Calculated results with some random noise added

approximate HSE06 run on α-Al2O3 in R-3c, N on O's site next to interstitial Cu finished: complex binding energy for neutral defects (positive means attraction) = 5.94 eV
approximate r2SCAN run on zirconium silicate in I41/amd, migration of the Mn interstitial, zircon-type, q=+3, unpaired electrons: 4 finished: migration barrier height along [0 0 1] = 1.11 eV
approximate HSE06 run on low quartz (silica), C-for-O substitution paired with a Na interstitial defect (C_{O}–Na_{i}) finished: complex binding energy for E_F at midgap (positive means attraction) = -0.01 eV
approximate HSE06 run on 4H-SiC in P63mc, interstitial C finished: ε(+/0) − E_v = 1.89 eV
approximate HSE06 run on zinc-blende SiGe, B-for-Si substitution paired with an O interstitial defect (B_{Si}–O_{i}), an ordered alloy (remark: B_Si(-1) can rearrange into a lower defect) finished: complex binding energy for E_F at midgap (positive means attraction) = 0.19 eV
approximate r2SCAN run on As2 Ga1 In1 in P-4m2, migration of the Na interstitial, ordered zinc-blende, q=+1 finished: migration energy for two-dimensional diffusion in the (0 0 1) plane = 0.52 eV
approximate HSE06 run on baddeleyite (zirconia), La-for-Zr substitution paired with a Sr-for-Zr substitution (La_{Zr}–Sr_{Zr}) (remark: the host may rearrange around La_Zr–Sr_Zr(0); the host may rearrange around La_Zr(+2); the host may rearrange around Sr_Zr(+2)) finished: complex binding energy for Fermi level at the host's own trapped hole's level (positive means attraction) = 0.29 eV
approximate r2SCAN run on lanthanum oxide in P-3m1, vacancy-assisted diffusion of substitutional Hf on La sites, hexagonal, q=-2 finished: migration energy for two-dimensional diffusion in the (0 0 1) plane = 2.14 eV
approximate HSE06 run on ferroelectric orthorhombic hafnium oxide, Al-for-Hf substitution paired with a Zr-for-Hf substitution (Al_{Hf}–Zr_{Hf}) finished: ε(+/0) − E_v = 0.65 eV
approximate HSE06 run on aluminum nitride, Hf-for-Al substitution paired with a Ti-for-Al substitution (Hf_{Al}–Ti_{Al}) finished: complex binding energy for Hf_{Al}^0 + Ti_{Al}^0 ⇌ (Hf_{Al}–Ti_{Al})^0 (positive means attraction) = 1.39 eV
approximate HSE06 run on HZO in Pc, Ta-for-Hf substitution paired with a H interstitial defect (Ta_{Hf}–H_{i}), an ordered alloy (remark: some electrons of Ta_Hf–H_i(-5) may be the host's own; Ta_Hf–H_i(-5) may not be converged; some electrons of Ta_Hf–H_i(-6) may be the host's own; Ta_Hf–H_i(-6) may not be converged; the host may rearrange around Ta_Hf–H_i(-6)) finished: ε(5-/6-) − E_v = 5.26 eV
approximate HSE06 run on IGZO in P2/m, antisite Ga on the Zn sublattice paired with a Hf-for-In substitution (Ga_{Zn}–Hf_{In}), an ordered alloy finished: complex binding energy for E_F at the VBM (positive means attraction) = -0.37 eV
approximate HSE06 run on bixbyite indium oxide in Ia-3, Al-for-In substitution paired with an Al-for-In substitution (Al_{In}–Al_{In}) finished: ε(+/0) − E_v = 1.09 eV
approximate r2SCAN run on Ge in Fd-3m, W migration by the interstitial mechanism, diamond-cubic, charge 0 (remark: At the highest saddle the closed shell isn't the lowest electronic state; If the spin changes on the way, to 2 unpaired electrons, the barrier in r2SCAN in the smaller cell could be as low as 0.76 eV; If the spin changes on the way, to 4 unpaired electrons, the barrier in r2SCAN in the smaller cell could be as low as 0.84 eV) finished: migration barrier for 3D diffusion = 0.99 eV
approximate HSE06 run on 2H-MoS2 in P63/mmc, C on S's site next to a vacancy of Mo (remark: C_S–v_Mo can rearrange into a lower defect) finished: complex binding energy for neutral defects (positive means attraction) = 2.67 eV
approximate HSE06 run on silicon, substitutional Al atom paired with a substitutional Al atom (Al_{Si}–Al_{Si}) finished: E_c − ε(-/2-) = 0.2 eV